Surrogate-model predictions

formula & symmetry & case & functional & result \\
\hline
cubic GaP & - & C on Ga's site next to Si on Ga's site & ML-HSE06 & binding energy associated with C_Ga(+1) + Si_Ga(+1) → C_Ga–Si_Ga(+2) -0.26 eV \\
wurtzite BeO & - & C in place of one Be atom paired with Na on the Be site & surrogate HSE06 & binding energy (positive if they attract) (between neutral defects) 4.81 eV \\
wurtzite GaN & - & single Sr atom replacing Ga in the first coordination shell of the S_N substitutional defect & ML-estimated HSE06 & binding energy (positive if they attract) (S_N(+1) + Sr_Ga(0) → S_N–Sr_Ga(+1)) 0.14 eV \\
hexagonal La2O3 & P-3m1 & B substituting for La paired with F replacing an O atom & estimated HSE06 & binding energy of the pair in charge state +1 0.46 eV \\
baddeleyite-type HfO2 & - & Y on Hf's site next to interstitial Fe & ML-HSE06 & neutral binding energy 3.6 eV \\
bixbyite In2O3 & Ia-3 & nearest-neighbour pair of Y at a site normally held by In and W at a site normally held by In & ML-HSE06 & neutral complex dissociation energy 0.1 eV \\
c-Si & - & Sc_Si-Co_i pair & ML-estimated HSE06 & neutral-state association energy 1.66 eV \\
rhombohedral LaAlO3 & R-3c & H interstitial beside Ti on the La site & estimated HSE06 & association energy for Ti_La(0) + H_i(+1) → Ti_La–H_i(+1) 0.65 eV \\
wurtzite AlN & - & Zn substituting for Al in the first coordination shell of the Y_Al substitutional defect & estimated HSE06 & binding energy for all-neutral constituents 0.16 eV \\
4H-SiC & - & nearest-neighbour configuration of substitutional Se on the C site and Ge substituting for C & ML-estimated HSE06 & charge-neutral pair binding energy -0.1 eV \\
HfZrO4 & Pc & Ta_Hf-Ti_Hf pair, an ordered alloy & ML-predicted HSE06 & fixed-charge binding energy (q = +3) -0.07 eV \\
rutile TiO2 & - & Al_Ti-Ca_Ti pair & ML-estimated HSE06 & binding energy for all-neutral constituents 0.66 eV \\
monoclinic ZrO2 & - & nearest-neighbor pair of Ti at a Zr site and a Nb_Zr substitution & estimated HSE06 & E_B (neutral) 0.36 eV \\
bixbyite Sc2O3 & - & nearest-neighbor pair of an extra, interstitial hydrogen atom and a La_Sc substitution & estimated HSE06 & binding energy evaluated at the conduction band's bottom 0.26 eV \\
bixbyite Y2O3 & - & Ca_Y substitution paired with an iron interstitial & ML-HSE06 & binding energy (positive if they attract) (Fermi level at the conduction band's bottom) 0.03 eV \\
α-quartz SiO2 & P3221 & Zn_Si-F_i complex & ML-predicted HSE06 & binding energy (positive if they attract) (Zn_Si(-2) + F_i(-1) → Zn_Si–F_i(-3)) -1.37 eV \\
rutile tin dioxide & P4$_{2}$/mnm & gallium replacing oxygen complexed with vanadium at an interstitial site & surrogate HSE06 & binding energy for Ga$_\text{O}^{0}$ + vanadium$_\text{i}^{2+}$ -> (Ga$_\text{O}$–vanadium$_\text{i}$)$^{2+}$ (> 0 is attractive) 2.04 eV \\
hafnon, HfSiO4 & - & Sn_Hf-Sn_Hf complex & ML-HSE06 & pair binding energy for a Fermi level at mid-gap -0.04 eV \\
wurtzite ZnO & - & complex of Si at a site normally held by Zn and Be on the Zn sublattice at nearest-neighbour separation & ML-HSE06 & binding energy (positive if they attract) (Fermi level at the conduction band's bottom) 0.03 eV \\
zinc-blende SiGe & - & vacancy on the Si sublattice adjacent to vanadium at an interstitial site, an ordered alloy & ML-predicted HSE06 hybrid DFT & binding energy (positive if they attract) (Fermi level at the valence band's top) 1.51 eV \\
theta-Al2O3 & - & Cl_i defect paired with Be at a site normally held by Al at nearest-neighbour distance & estimated HSE06 & reaction energy gain for Be_Al(-1) + Cl_i(-1) → Be_Al–Cl_i(-2) 0.09 eV \\
ZB GaAs & - & Be in place of one Ga atom beside a B_Ga substitution & ML-predicted HSE06 & energy lowering upon pairing, B_Ga(0) + Be_Ga(-1) → B_Ga–Be_Ga(-1) -0.07 eV \\
rock-salt MgO & - & Al_Mg-Zn_Mg complex & surrogate HSE06 & binding energy (positive if they attract) (Al_Mg(+1) + Zn_Mg(0) → Al_Mg–Zn_Mg(+1)) 0.07 eV \\
bulk 2H-WSe2 & - & C-on-Se substitution and a single Re atom replacing W side by side & surrogate HSE06 & binding energy for E_F pinned at the valence band's top 0.1 eV \\
zinc-blende GaSb & F-43m & P_Ga-O_i pair & surrogate HSE06 & binding energy (Fermi level at the conduction band's bottom) 0.45 eV \\
InGaZnO4 & P2/m & Hf on the In sublattice and Mg occupying one In site on neighbouring sites, an ordered alloy & estimated HSE06 & binding energy (positive if they attract) (Fermi level at mid-gap) 0.44 eV \\
sphalerite (ZnS) & - & nearest-neighbour configuration of the B_Zn substitutional defect and the Y-on-Zn substitution & surrogate HSE06 & pair binding energy (B_Zn(-1) + Y_Zn(+1) → B_Zn–Y_Zn(0)) 0.98 eV \\
diamond-cubic Ge & Fd-3m & Si on Ge's site next to Sn on Ge's site & ML-HSE06 & binding energy (positive if they attract) (Si_Ge(0) + Sn_Ge(0) → Si_Ge–Sn_Ge(0)) 0.01 eV \\
quartz-type GeO2 & - & substitutional titanium on the germanium sublattice next to a vacancy on the germanium site & surrogate HSE06 & Fermi-level-dependent binding energy at the host's own trapped hole's level 1.95 eV \\
BN & F-43m & Be interstitial and Ti substituting for B on neighbouring sites & estimated HSE06 & binding energy (positive if they attract) (Fermi level at the valence band's top) -0.86 eV \\
CuAu-type InGaAs2 & - & Cl on As's site next to a vacancy of Ga, an ordered alloy & ML-HSE06 & equilibrium binding energy at mid-gap 2.32 eV \\
ZrSiO4 & I41/amd & 1NN complex of the Ga-on-Si substitution with C on the O sublattice & ML-HSE06 & pair binding energy at total charge -1 0.28 eV \\